Calculated results with some random noise added

Within approximate HSE06, C on O's site next to Sr on Hf's site in HfZrO4 (Pc) (an ordered alloy) is found to have a fixed-charge binding energy (q = -1) of 1.17 eV. C in place of one N atom paired with Li substituting for Ga in wurtzite GaN was studied in approximate HSE06 (remark: C_N–Li_Ga can rearrange into a lower defect), where its transition level above valence band (+1/-2) equals 1.61 eV. S on N's site next to S on N's site in wurtzite AlN was studied in approximate HSE06, where its thermodynamic charge transition level (+2/+1) from the valence band equals 4.61 eV. Within approximate HSE06, an empty Ga lattice site and the N-on-O substitution on neighbouring sites in InGaZnO4 (P2/m) (an ordered alloy) (remark: the host may rearrange around N_O–v_Ga(0)) is found to have a transition level above valence band (0/-3) of 2.74 eV. Y at a site normally held by Hf and Nb occupying one Hf site side by side in monoclinic HfO2 was studied in approximate HSE06, where its binding energy (positive if they attract) (Nb_Hf(+1) + Y_Hf(-1) → Nb_Hf–Y_Hf(0)) equals 0.59 eV. Within approximate HSE06, the C-on-Si substitution as a nearest neighbour of interstitial Na in diamond cubic Si (Fd-3m) (remark: the host may rearrange around C_Si–Na_i(-1)) is found to have an energy of the +1/-1 transition below the conduction band bottom of -0.43 eV. The O_C-V_C pair in zinc-blende SiC was studied in approximate HSE06, where its neutral complex dissociation energy equals 1.89 eV. The Si vacancy with F at a site normally held by O as its nearest neighbour in hafnon, HfSiO4 was studied in approximate HSE06 (remark: the host may rearrange around F_O–v_Si(0); F_O–v_Si can rearrange into a lower defect; v_Si can rearrange into a lower defect), where its energy lowering upon pairing, F_O(+1) + v_Si(-1) → F_O–v_Si(0) equals 2.43 eV.